Machine-learning estimates, not calculations

crystal & theory & work per unit area to separate the interface into two free surfaces [J/m^2] \\
\hline
bcc K (111)/α-V$_{3}$S (110) junction & ML-estimated r2SCAN+rVV10 & 0.8 \\